Estimated by a model fitted to DFT

| formula | method | remark | work of separation [J m-2] |
|---|---|---|---|
| cubic silver oxide (110)/cubic rubidium hexachloroplatinate (110) | ML-predicted r²SCAN+rVV10 | - | 0.6 |
| scandium(0001) deposited on dimolybdenum carbide (111) | ML-predicted r²SCAN+rVV10 | this method has passed no lab check, and failed one on pairs that react | 3.9 |